NaLi3SiO4 [I41/a], Ti on O's site by ML-r2SCAN with HSE06 band edges (remark: further charges may be stable) -> (0/+1) thermodynamic transition level above the valence band edge 4.07 eV
MgSiAsP [Cc, #9], H at an interstitial site (H(i)) by ML-DD-RSH-CAM (remark: further charges may be stable) -> (0/+1) thermodynamic transition level above the valence band edge 1.42 eV
ErTaSe4 [C2/c, #15], Zr-on-Er substitution (ZrEr) by ML-r2SCAN with HSE06 band edges (remark: further charges may be stable; 4f levels left out) -> (0/+1) thermodynamic transition level above the valence band edge 1.16 eV
CuInP2O6 [R3, #146], Br-on-O substitution (BrO) by ML-r2SCAN+rVV10 with HSE06 band edges (remark: further charges may be stable) -> (0/+1) thermodynamic transition level above the valence band edge 1.56 eV
orthorhombic calcium fluoride, La-on-Ca substitution (LaCa) by ML-HSE06 (remark: further charges may be stable) -> (0/+1) thermodynamic transition level above the valence band edge 8.64 eV
KLaGeS4 [P21, #4], As-on-Ge substitution (AsGe) by ML-r2SCAN+rVV10 with HSE06 band edges (remark: further charges may be stable) -> (0/+1) thermodynamic transition level above the valence band edge 1.91 eV
Zr2Cu5O10 [P2/c, #13], H at an interstitial site (H(i)) by ML-HSE06 (remark: further charges may be stable) -> (0/+1) thermodynamic transition level above the valence band edge 1.21 eV
La7ErNb24O72 [P1, #1], interstitial O (O(i)) by ML-r2SCAN with HSE06 band edges (remark: further charges may be stable; 4f levels left out) -> (0/+1) thermodynamic transition level above the valence band edge 1.43 eV
ordered Hg0.5Cd0.5O [R-3m, #166], Nd-on-Hg substitution (NdHg) by ML-HSE06 (remark: further charges may be stable; 4f levels left out) -> (0/+1) thermodynamic transition level above the valence band edge 1.65 eV
In5P8S5 [C2], In on P's site by ML-r2SCAN with HSE06 band edges (remark: further charges may be stable) -> (0/+1) thermodynamic transition level above the valence band edge 0.62 eV
YLiS [Pnma, #62], interstitial Y (Y(i)) by ML-HSE06 (remark: further charges may be stable) -> (0/+1) thermodynamic transition level above the valence band edge 0.75 eV
CaZn2As2 [P-3m1], S on As's site by ML-HSE06 (remark: further charges may be stable) -> (0/+1) thermodynamic transition level above the valence band edge 1.21 eV
BaGa4O7 [Pmn21], Cr on Ga's site by ML-r2SCAN with HSE06 band edges (remark: further charges may be stable) -> (0/+1) thermodynamic transition level above the valence band edge 3.17 eV
CdGaPSe [R3m, #160], Si-on-Ga substitution (SiGa) by ML-HSE06 (remark: further charges may be stable) -> (0/+1) thermodynamic transition level above the valence band edge 1.61 eV
Ba6ScFe(BO3)6 [R-3], Be on B's site by ML-r2SCAN with HSE06 band edges (remark: further charges may be stable) -> (0/+1) thermodynamic transition level above the valence band edge 0.74 eV
Ag2CdSnSe3S [Cm, #8], F-on-S substitution (FS) by ML-HSE06 (remark: further charges may be stable) -> (0/+1) thermodynamic transition level above the valence band edge 0.83 eV
Sr2Al2Hf2O9 [Pbcn, #60], Hf on the Al site (HfAl) by ML-HSE06 (remark: further charges may be stable) -> (0/+1) thermodynamic transition level above the valence band edge 5.73 eV
Pb3Y2Sn3S12 [Pmc21, #26], Sn on the Y site (SnY) by ML-r2SCAN+rVV10 with HSE06 band edges (remark: further charges may be stable) -> (0/+1) thermodynamic transition level above the valence band edge 0.92 eV
ordered MgTe0.5S0.5 [P3m1, #156], Ba-on-S substitution (BaS) by ML-HSE06 (remark: further charges may be stable) -> (0/+1) thermodynamic transition level above the valence band edge 1.83 eV
Tb2MgS4 [Cmc21, #36], interstitial Tb (Tb(i)) by ML-r2SCAN with HSE06 band edges (remark: further charges may be stable; 4f levels left out) -> (0/+1) thermodynamic transition level above the valence band edge 2.10 eV
ordered W0.5Mo0.5Se2 [Pm, #6], F-on-Se substitution (FSe) by ML-HSE06 (remark: further charges may be stable) -> (0/+1) thermodynamic transition level above the valence band edge 0.68 eV
Ba2Mg(BO3)2 [R-3m], Be on B's site by ML-r2SCAN with HSE06 band edges (remark: further charges may be stable) -> (0/+1) thermodynamic transition level above the valence band edge 0.63 eV
lanthanum aluminate (LaAlO3) [R-3c, #167], Co-on-La substitution (CoLa) by ML-HSE06 (remark: further charges may be stable) -> (0/+1) thermodynamic transition level above the valence band edge 0.30 eV
GdZr7O15F [Cm, #8], Zr monovacancy (VZr) by ML-DD-RSH-CAM (remark: further charges may be stable) -> (0/+1) thermodynamic transition level above the valence band edge 2.02 eV
ordered Mg0.5Cd0.5Se [R3m, #160], Li-on-Mg substitution (LiMg) by ML-r2SCAN+rVV10 with HSE06 band edges (remark: further charges may be stable) -> (0/+1) thermodynamic transition level above the valence band edge 0.19 eV
CsZn4P3 [P4/mmm, #123], Zn monovacancy (VZn) by ML-HSE06 (remark: further charges may be stable) -> (0/+1) thermodynamic transition level above the valence band edge 0.09 eV
Li8N2Te [I41md, #109], N monovacancy (VN) by ML-HSE06 (remark: further charges may be stable) -> (0/+1) thermodynamic transition level above the valence band edge 3.00 eV
ordered Cd0.2Zn0.8Te0.8Se0.2 [Imm2, #44], Ni-on-Zn substitution (NiZn) by ML-r2SCAN+rVV10 with HSE06 band edges (remark: further charges may be stable) -> (0/+1) thermodynamic transition level above the valence band edge 0.01 eV
ZnSnO3 [R3c], Fe on Zn's site by ML-HSE06 (remark: further charges may be stable) -> (0/+1) thermodynamic transition level above the valence band edge 2.53 eV
aluminum telluride (Al2Te3) [I41md, #109], interstitial Al (Al(i)) by ML-DD-RSH-CAM (remark: further charges may be stable) -> (0/+1) thermodynamic transition level above the valence band edge 2.30 eV
CdIn2GeP4 [I-42m, #121], H at an interstitial site (H(i)) by ML-r2SCAN+rVV10 with HSE06 band edges (remark: further charges may be stable) -> (0/+1) thermodynamic transition level above the valence band edge 1.40 eV
Sr3Ga2O6 [I4/mmm, #139], C-on-O substitution (CO) by ML-r2SCAN with HSE06 band edges (remark: further charges may be stable) -> (0/+1) thermodynamic transition level above the valence band edge 1.88 eV